A fitted model's guesses for materials that may not exist (not first-principles results).

C₁₈H₁₁N₃O₂ [P1]; ML-r2SCAN+rVV10 shifted to the HSE06 gap; absorption threshold for vertical transitions at α = 10 μm⁻¹ 3.09 eV